Estimates, from a fitted model

# ML-estimated shear modulus [GPa]
SnCl4: 4.60
Hf2Al3V7Cu6: 68
Mg3WO6: 83
Os3C2: 206
Nb0.9Pb0.1 (Im-3m, no. 229): 47.5
Ca2YNi3O7: 72
ZrFeW: 70
Si0.96Nb0.04O2: 42.3